# Predictions of a model fitted to DFT for known or invented materials

With ML-r2SCAN+rVV10, we obtain for Te-Ge-Sb glass (34 at.% Ge and 29 at.% Sb, balance Te) (remark: a learned potential made the glass) a density of 5.71 g/cm³.
With ML-r2SCAN+rVV10, we obtain for amorphous Zn48Ga26Sb13In13 oxide (remark: a learned potential made the glass) a density of 5.82 g/cm³.
With ML-r2SCAN+rVV10, we obtain for hafnium silicon niobium aluminum oxide glass (Hf₀.₃₅Si₀.₃₁Nb₀.₁₉Al₀.₁₅O₂.₀₂) (remark: a learned potential made the glass) a density of 5.21 g/cm³.
Calculations on non-crystalline Al-Fe-Nb-Na (25 at.% Fe, 22 at.% Nb and 17 at.% Na, balance Al) with ML-r2SCAN (remark: a learned potential made the glass) yield a density of 4.43 g/cm³.
Calculations on amorphous Sc56Al44 oxide with ML-r2SCAN+rVV10 (remark: a learned potential made the glass) yield a density of 3.54 g/cm³.
Calculations on amorphous Co48B25P27 with ML-r2SCAN (remark: a learned potential made the glass) yield a density of 6.49 g/cm³.
With ML-r2SCAN+rVV10, we obtain for amorphous Sb39Ge37Te24 oxide (remark: a learned potential made the glass) a density of 5.17 g/cm³.
With ML-r2SCAN+rVV10, we obtain for amorphous Si61B15P14Ti10 oxide (remark: a learned potential made the glass) a density of 2.31 g/cm³.
Calculations on Sr₃₅.₇La₁₂.₆O₄₆N₅.₇ glass with ML-r2SCAN+rVV10 (remark: a learned potential made the glass) yield a density of 4.87 g/cm³.
Calculations on amorphous Sn52Ga32In16 oxide with ML-r2SCAN+rVV10 (remark: a learned potential made the glass) yield a density of 6.32 g/cm³.
Calculations on Zn-La-O glass (cation ratio Zn:La = 81:19) with ML-r2SCAN+rVV10 (remark: a learned potential made the glass) yield a density of 5.77 g/cm³.
Calculations on amorphous Sn84Se16 oxide with ML-r2SCAN+rVV10 (remark: a learned potential made the glass) yield a density of 6.16 g/cm³.
With ML-r2SCAN+rVV10, we obtain for zirconium tungsten niobium oxide glass (Zr₀.₅₅W₀.₃Nb₀.₁₅O₂.₃₇₅) (remark: a learned potential made the glass) a density of 5.51 g/cm³.
With ML-r2SCAN+rVV10, we obtain for hafnium indium oxide glass (Hf₀.₅₆In₀.₄₄O₁.₇₈) (remark: a learned potential made the glass) a density of 8.36 g/cm³.
Calculations on amorphous Si37La33Nb16Hf14 oxide with ML-r2SCAN+rVV10 (remark: a learned potential made the glass) yield a density of 5.13 g/cm³.
With ML-r2SCAN+rVV10, we obtain for gallium tin phosphorus oxide glass (Ga₀.₃₆Sn₀.₃₃P₀.₃₁O₁.₉₇₅) (remark: a learned potential made the glass) a density of 4.62 g/cm³.
Calculations on non-crystalline Fe-P-W (28 at.% P and 27 at.% W, balance Fe) with ML-r2SCAN (remark: a learned potential made the glass) yield a density of 10.74 g/cm³.
Calculations on Te-Se-P glass (25 at.% Se and 10 at.% P, balance Te) with ML-r2SCAN+rVV10 (remark: a learned potential made the glass) yield a density of 5.19 g/cm³.
Calculations on Hf₃₀.₁W₂.₄Si₂.₁O₅₃N₁₂.₄ glass with ML-r2SCAN+rVV10 (remark: a learned potential made the glass) yield a density of 9.10 g/cm³.
With ML-r2SCAN+rVV10, we obtain for zirconium titanium yttrium oxide glass (Zr₀.₅₈Ti₀.₃₉Y₀.₀₃O₁.₉₈₅) (remark: a learned potential made the glass) a density of 4.94 g/cm³.
With ML-r2SCAN+rVV10, we obtain for amorphous Zr69La31 oxynitride with 22% N (remark: a learned potential made the glass) a density of 5.74 g/cm³.
With ML-r2SCAN+rVV10, we obtain for Se-S-Sn-Te glass (26 at.% S, 10 at.% Sn and 3 at.% Te, balance Se) (remark: a learned potential made the glass) a density of 3.90 g/cm³.
With ML-r2SCAN+rVV10, we obtain for amorphous Si72Al16Y12 oxide (remark: a learned potential made the glass) a density of 2.70 g/cm³.
Calculations on non-crystalline Fe-Zr-Hf (21 at.% Zr and 9 at.% Hf, balance Fe) with ML-r2SCAN (remark: a learned potential made the glass) yield a density of 8.26 g/cm³.
Calculations on non-crystalline Fe-Si-B (8 at.% Si and 4 at.% B, balance Fe) with ML-r2SCAN (remark: a learned potential made the glass) yield a density of 7.32 g/cm³.
Calculations on amorphous Si48B40As12 oxide with ML-r2SCAN+rVV10 (remark: a learned potential made the glass) yield a density of 2.30 g/cm³.
Calculations on amorphous Si79Mo21 oxide with ML-r2SCAN+rVV10 (remark: a learned potential made the glass) yield a density of 2.79 g/cm³.
With ML-r2SCAN+rVV10, we obtain for silicon strontium niobium aluminum oxide glass (Si₀.₄₁Sr₀.₂₃Nb₀.₂₁Al₀.₁₅O₁.₈) (remark: a learned potential made the glass) a density of 3.46 g/cm³.
With ML-r2SCAN+rVV10, we obtain for Te-Al-Sb glass (14 at.% Al and 9 at.% Sb, balance Te) (remark: a learned potential made the glass) a density of 5.41 g/cm³.
Calculations on amorphous B63Si37 oxynitride with 15% N with ML-r2SCAN+rVV10 (remark: a learned potential made the glass) yield a density of 2.05 g/cm³.
With ML-r2SCAN+rVV10, we obtain for amorphous P22Te31Se22S25 (remark: a learned potential made the glass) a density of 4.00 g/cm³.
With ML-r2SCAN+rVV10, we obtain for titanium niobium tantalum oxide glass (Ti₀.₅₂Nb₀.₂₈Ta₀.₂O₂.₂₄) (remark: a learned potential made the glass) a density of 4.97 g/cm³.